{"formula": "Zr2MoPt", "sg": "P4/mmm", "case": "Zr and Mo on each other's sites, charge: 0", "xc": "ML-r2SCAN", "formation energy of a close antisite pair [eV]": 1.04}
{"formula": "Ni2Zn2Ge4O11", "sg": "P4_332", "case": "O monovacancy", "xc": "an ML model of the study of a defect (r²SCAN, against HSE06's band edges)", "remark": "further charges may be stable", "defect formation energy E_f (EF at midgap, most favorable chemical potentials) [eV]": 1.59}